ML-r2SCAN+D4 gives the (110) surface of BeGeSb2 (space group I-42d) an ionization energy of 4.84 eV.

ML-r²SCAN predicts that the (001) surface of K2CoH4 (space group Pnma) has an ionization energy of 2.78 eV.

ML-r²SCAN predicts that the (0001) surface of AgSbTeO6 (space group P-31c) has an ionization energy of 6.07 eV.

ML-r2SCAN+rVV10 predicts that the (010) surface of BaMo2O4(AsO4)2 (space group P21/c) has an ionization energy of 7.91 eV.

ML-r²SCAN gives the (001) face of YInS3 (space group I4_1/amd, tetragonal) an ionization energy of 6.25 eV.

ML-r²SCAN predicts that the (001) face of KMg2Nb4Si8O24 (space group P2, monoclinic) has an ionization energy of 2.45 eV.

ML-r2SCAN+U gives the (310) face of FeAsO4 (ferric arsenate) (space group I4_1md, tetragonal) an ionization energy of 7.66 eV.

ML-r²SCAN predicts that the (011) face of RbVO2 (space group Ima2, orthorhombic) has an ionization energy of 1.55 eV.

ML-r²SCAN predicts that the (110) face of Tl2HgSiSe4 (space group I-42m, tetragonal) has an ionization energy of 4.68 eV.

ML-r²SCAN gives the (100) face of Ag2LaGaS4 (space group I-42m, tetragonal) an ionization energy of 5.65 eV.

ML-r2SCAN+rVV10 gives the (010) face of CsLuMgTe3 (space group Cmcm, orthorhombic) an ionization energy of 2.92 eV.

ML-r²SCAN predicts that the (111) face of FrKHfO3 (space group Cmcm, orthorhombic) has an ionization energy of 3.73 eV.

ML-r²SCAN predicts that the (10-14) face of RbBa3BiO6 (space group R-3c, rhombohedral) has an ionization energy of 3.50 eV.

ML-r2SCAN+U+rVV10 gives the (10-1) surface of NaCrTi2O6 (space group C2/c) an ionization energy of 5.77 eV.

ML-r²SCAN predicts that the (10-2) surface of AgBS4O14 (space group P21/c) has an ionization energy of 8.20 eV.

ML-r²SCAN gives the (102) face of InAlBr4 (space group Pmmn, orthorhombic) an ionization energy of 6.70 eV.

ML-r²SCAN predicts that the (116) face of GaSi4P (space group I-4m2, tetragonal) has an ionization energy of 5.17 eV.

ML-r²SCAN predicts that the (10-1) surface of Ba3ScBiSb2 (space group C2/m) has an ionization energy of 3.47 eV.

ML-r²SCAN gives the (001) face of BaTm2S4 (space group Pnma, orthorhombic) (remark: 4f levels left out) an ionization energy of 5.88 eV.

ML-r²SCAN gives the (101) face of Ag2ZnP2S6 (space group C2/c, monoclinic) an ionization energy of 5.92 eV.

ML-r2SCAN+rVV10 gives the (001) face of SbV3O10 (space group P-4m2, tetragonal) an ionization energy of 8.05 eV.

ML-r2SCAN+U+rVV10 predicts that the (010) face of In2GeBi3SbTe10 (space group P1, triclinic) has an ionization energy of 5.02 eV.

ML-r²SCAN predicts that the (010) face of Bi8Sb7AsO32 (space group P-1, triclinic) has an ionization energy of 6.51 eV.

ML-r²SCAN predicts that the (100) face of HfZrAg2As2O8 (space group C2/m, monoclinic) has an ionization energy of 5.75 eV.

ML-r2SCAN+rVV10 predicts that the (116) surface of Zn2GeP2S (space group I-4m2) has an ionization energy of 5.65 eV.

ML-r2SCAN+rVV10 predicts that the (010) face of Bi3Te3AsAu2S5 (space group Cm, monoclinic) has an ionization energy of 5.17 eV.

ML-r²SCAN predicts that the (010) surface of MgSe (space group Cmc21) has an ionization energy of 6.52 eV.

ML-PBEsol gives the (103) face of SrY2S2F4 (space group I4/mmm, tetragonal) an ionization energy of 5.01 eV.

ML-r²SCAN gives the (10-10) surface of La3CuSiTe7 (space group P63) an ionization energy of 5.07 eV.

ML-r2SCAN+rVV10 gives the (001) face of HfSnSe3 (space group Pnma, orthorhombic) an ionization energy of 5.34 eV.

ML-r²SCAN predicts that the (0001) face of Mg3Al14O24 (space group P-3m1, trigonal) has an ionization energy of 5.92 eV.

ML-r2SCAN+rVV10 gives the (010) face of CdMgSnSe4 (space group Pmc2_1, orthorhombic) an ionization energy of 6.11 eV.